Neural-network predictions (not simulated directly):

Compound, Space group, Case, Theory, Remark, (+1/0) defect level above the top of the valence band [eV]
AgInGeS4, "I-4, tetragonal", titanium dopant on an indium site (Ti_{In}), ML-r2SCAN+rVV10 with HSE06 band edges, further charges may be stable, 1.53